formula & space group & method & valence-band hole effective mass [mₑ] \\
\hline
GdSc$_{3}$O$_{6}$ & Pnma & ML-r2SCAN meta-GGA & 3.0 \\
(LiSbO$_{3}$)(XeF$_{2}$) & Pnma & ML-r2SCAN+rVV10 & 4 \\